Estimated by a model fitted to DFT

InGaZnO4 (space group P2/m), nearest-neighbour configuration of the Ba-on-In substitution and the Mg_Ga substitutional defect, an ordered alloy
functional: ML-HSE06
binding energy when E_F lies at mid-gap: -0.33 eV

zinc-blende GaAs, Cl_As-Mg_Ga pair
functional: estimated HSE06
Fermi-level-dependent binding energy at the valence band's top: 1.21 eV

α-quartz SiO2, nearest-neighbour pair of interstitial O and a single Al atom replacing Si
functional: ML-HSE06
remark: shallow levels aren't counted
-1/-3 level relative to the VBM: 5.19 eV

wurtzite GaN (space group P63mc), C-on-N substitution paired with Cr at an interstitial site at nearest-neighbour distance
functional: ML-predicted HSE06
neutral complex dissociation energy: 3.01 eV

diamond cubic Si, substitutional indium on the silicon sublattice paired with palladium at a silicon site
functional: ML-estimated HSE06
remark: shallow levels aren't counted
transition level for +1/0 relative to the VBM: 0.45 eV

hexagonal La2O3, C occupying one La site and a vacant O site on neighbouring sites
functional: estimated HSE06
pair binding energy (C_La(-3) + v_O(+1) → C_La–v_O(-2)): 1.69 eV

4H-SiC (space group P63mc), complex of S substituting for C and an extra, interstitial K atom
functional: ML-HSE06
binding energy (Fermi level at mid-gap): -0.93 eV

C-type Sc2O3, F_O substitutional defect and one Zn atom in place of a host Sc atom side by side
functional: surrogate HSE06
remark: shallow levels aren't counted
0/-2 level below the conduction band minimum: 0.51 eV

monoclinic HfO2, first-neighbour pair formed by interstitial H and Ti substituting for Hf
functional: ML-predicted HSE06
remark: shallow levels aren't counted
(-2/-3) level measured from the valence band maximum: 5.58 eV

β-Ga2O3, vacant Ga site beside Cd at a Ga site
functional: surrogate HSE06
remark: shallow levels aren't counted
+2/+1 thermodynamic level (from VBM): 0.66 eV

rhombohedral perovskite LaAlO3, C occupying one La site directly beside one Li atom in an interstitial position
functional: ML-predicted HSE06
remark: shallow levels aren't counted
thermodynamic +4/+3 level above the valence band: 0.11 eV

HfZrO4 (space group Pc), Fe-on-Hf substitution in the first coordination shell of In occupying one Hf site, an ordered alloy
functional: ML-estimated HSE06
remark: shallow levels aren't counted
thermodynamic charge transition level (-4/-5) from the valence band: 5.51 eV

alpha-Al2O3 (space group R-3c), P on O's site next to Te on O's site
functional: estimated HSE06
remark: shallow levels aren't counted
energy of the +1/0 transition below the conduction band bottom: 4.49 eV

monoclinic ZrO2, W_Zr substitution beside magnesium at a zirconium site
functional: ML-predicted HSE06
remark: shallow levels aren't counted
-1/-2 transition level relative to the CBM (downward): 1.23 eV

molybdenite (MoS2) (space group P63/mmc), substitutional Re on the Mo sublattice paired with Ti in place of one Mo atom
functional: ML-estimated HSE06
remark: shallow levels aren't counted
ε(0/-1) − E_V: 0.21 eV

ZnSe (space group F-43m), bromine hopping via vacancies, zinc-blende, on Se's site, paired with a vacancy of Se, charge +3
functional: surrogate r2SCAN
diffusion barrier: 1.52 eV

rutile SnO2, Ca on Sn's site next to Y on Sn's site
functional: ML-HSE06
neutral binding energy: 1.28 eV

zircon-type ZrSiO₄, vanadium interstitial migration, 3+ charge state
functional: ML-DFT-HSE06
migration barrier: 0.73 eV

β-Si3N4, nearest-neighbor pair of a sodium interstitial and titanium replacing a silicon atom
functional: estimated HSE06
remark: shallow levels aren't counted
transition level above valence band (0/-1): 4.58 eV

AlAs (space group F-43m), F_As–V_As pair with charge +1, zinc-blende
functional: ML-estimated HSE06
migration energy: 2.49 eV

wurtzite ZnO, substitutional Ge on the Zn sublattice paired with Ti on the Zn site
functional: surrogate HSE06
remark: shallow levels aren't counted
energy of the +4/+2 transition above the valence band top: 1.47 eV

bixbyite indium oxide (space group Ia$\bar{3}$), antimony replacing indium complexed with an interstitial vanadium atom
functional: ML-predicted HSE
remark: shallow levels aren't counted
(2+/+) double donor level below the conduction band: 0.15 eV

wurtzite AlN, C_Al-Si_N complex
functional: ML-estimated HSE06
remark: shallow levels aren't counted
transition level for +4/+2 relative to the VBM: 1.11 eV

Ni (space group Fm-3m), N migration by the vacancy mechanism, fcc, on Ni's site, paired with a vacancy of Ni
functional: ML-estimated r2SCAN
long-range migration barrier: 1.26 eV

bulk 2H-WSe2, Ge atom occupying a W site paired with Sn substituting for W
functional: ML-predicted HSE06
binding energy (positive if they attract) (Ge_W(-1) + Sn_W(-1) → Ge_W–Sn_W(-2)): -0.14 eV

zinc-blende GaSb, diffusing Hf interstitials, q = +4
functional: ML-estimated HSE06
migration barrier: 1.78 eV

SiGe, ordered as zinc blende (the real alloy is random), N on Si's site next to Y on Ge's site
functional: ML-predicted HSE06
neutral binding energy: 1.98 eV

germanium, complex of C on the Ge site and a C interstitial
functional: ML-HSE06
binding energy for C_Ge(0) + C_i(0) → C_Ge–C_i(0): 1.49 eV

h-BN (space group P63/mmc), W_B-Na_i complex
functional: estimated HSE06
neutral binding energy: 2.88 eV

C (space group Fd-3m), Li_i defect paired with one Mn atom in an interstitial position at nearest-neighbour distance
functional: ML-HSE06
binding energy of the pair in charge state +2: 0.18 eV

cubic Y2O3 (space group Ia-3), C on Y's site next to Sn on Y's site
functional: ML-HSE06
neutral-state association energy: 2.61 eV

rock-salt MgO, Be on Mg's site next to F on O's site
functional: surrogate HSE06
E_B (neutral): 1.33 eV